Estimated by a model fitted to DFT

ML-estimated r2SCAN+rVV10 gives Sc (0001) on TiSi (210) (remark: this method has passed no lab check, and failed one on pairs that react) a work of separation (WoS) of 3.03 J m⁻².
ML-estimated r2SCAN+rVV10 predicts that Pm-3m LuPd(100) on I4/mcm Ba3SiO5(001) (remark: this method failed a lab check: work of separation) has a work of interfacial separation of 1.28 J m⁻².
ML-estimated r2SCAN+rVV10 predicts that a film of Fm-3m Ag (111) on P-3m1 Er₂O₂Se (01-11) (remark: this method failed a lab check: work of separation) has a work of interfacial separation of 0.84 J m⁻².
ML-estimated r2SCAN+rVV10 predicts that P63/mmc Dy(10-10) on Pm-3m YAg(110) has a work of interfacial separation of 1.9 J m⁻².
ML-estimated r2SCAN+rVV10 gives a film of Cmcm V₂B₃ (010) on Pnma Pd₃B (110) a work of interfacial separation of 3.96 J m⁻².
ML-estimated r2SCAN+rVV10 gives Sn (100) on MoSi₂ (001) (remark: this method has passed no lab check, and failed one on pairs that react) a work of separation (WoS) of 1.59 J m⁻².
ML-estimated r2SCAN+rVV10 gives a film of P6₃/mmc MnAs (10-10) on P6/mmm YB₂ (10-11) a work of interfacial separation of 1.96 J m⁻².
ML-estimated r2SCAN+rVV10 gives a film of Pm-3m NiAl (111) on Fd-3m LaMg₂ (111) a work of interfacial separation of 3.05 J m⁻².
ML-estimated r2SCAN+rVV10 predicts that a film of Pnnm Pd₂B (010) on Im-3m Mo (100) has a work of interfacial separation of 4.03 J m⁻².
ML-estimated r2SCAN+rVV10 predicts that a film of Pm-3m PrHg (110) on Cmcm NiB (010) has a work of interfacial separation of 2.43 J m⁻².
ML-estimated r2SCAN+rVV10 gives Hf(0001) on ZrC(001) (rock salt structure) (remark: this method has passed no lab check, and failed one on pairs that react) a work of separation (WoS) of 3.16 J m⁻².
ML-estimated r2SCAN+rVV10 gives Pm-3m TiRu(111) on P63/mmc Er(10-11) a work of interfacial separation of 4.03 J m⁻².
ML-estimated r2SCAN+rVV10 predicts that a film of Fd-3m LuIr₂ (100) on Pnma NaMgF₃ (010) (remark: this method failed a lab check: work of separation) has a work of interfacial separation of 1.41 J m⁻².
ML-estimated r2SCAN+rVV10 gives a film of I4/mmm HfH₂ (101) on Pnma NdBO₃ (100) (remark: this method failed a lab check: work of separation) a work of interfacial separation of 1.22 J m⁻².
ML-estimated r2SCAN+rVV10 gives a film of I-4 ZnGa₂S₄ (100) on P6₃/mmc LiO (0001) a work of interfacial separation of 0.38 J m⁻².
ML-estimated r2SCAN+rVV10 gives a film of P6₃/mmc Ti₂AlC (0001) on Pm-3m LaB₆ (111) a work of interfacial separation of 3.78 J m⁻².
ML-estimated r2SCAN+rVV10 predicts that a film of Fd-3m Ti₂C (100) on I-4 Cu₂ZnGeTe₄ (001) (remark: this method failed a lab check: work of separation) has a work of interfacial separation of 2.28 J m⁻².
ML-estimated r2SCAN+rVV10 gives a film of Pm-3m LaSn₃ (110) on P3₁21 BeF₂ (10-11) (remark: this method failed a lab check: work of separation) a work of interfacial separation of 1.02 J m⁻².
ML-estimated r2SCAN+rVV10 gives a film of Immm LiC (101) on F-43m AlP (100) a work of interfacial separation of 1.1 J m⁻².
ML-estimated r2SCAN+rVV10 gives P-6m2 WN(0001) on I4/mmm In(101) a work of interfacial separation of 3.05 J m⁻².
ML-estimated r2SCAN+rVV10 gives a film of Pbcn W₂C (111) on Fd-3m ZnAl₂S₄ (100) (remark: this method failed a lab check: work of separation) a work of interfacial separation of 2.2 J m⁻².
ML-estimated r2SCAN+rVV10 gives a film of P6₃/mmc Nb₂AlC (0001) on Pmn2₁ Cu₂MgSiSe₄ (110) (remark: this method failed a lab check: work of separation) a work of interfacial separation of 2.44 J m⁻².
ML-estimated r2SCAN+rVV10 predicts that a film of I4/mcm Zr₂Si (001) on P-6m2 WC (10-10) has a work of interfacial separation of 5.14 J m⁻².
ML-estimated r2SCAN+rVV10 gives a film of Fm-3m NbC (100) on Fd-3m TiW (100) [bcc (100)] a work of interfacial separation of 5.1 J m⁻².